Machine-learning estimates, not calculations

Compound & Symmetry & Case & Functional & Remark & Result \\
\hline
rhombohedral perovskite LAO & - & Ga_Al-V_La pair & surrogate HSE06 & shallow levels aren't counted & (-/0) CTL above the VBM 0.47 eV \\
diamond-cubic germanium & - & S_Ge-Ti_Ge pair & ML-estimated HSE06 & - & binding energy of the complex (energy cost of separating the pair) for S_Ge⁰ + Ti_Ge⁰ → (S_Ge–Ti_Ge)⁰ 0.8 eV \\
cubic calcium fluoride & - & Mg_Ca-N_F pair & ML-HSE06 & shallow levels aren't counted & (2-/-) CTL above the VBM 5.28 eV \\
silicon carbide (SiC) & P6₃mc, #186 & vacancy-assisted diffusion of substitutional I on Si sites, 4H, charge state 0 & ML-predicted r²SCAN & - & migration barrier 4.52 eV \\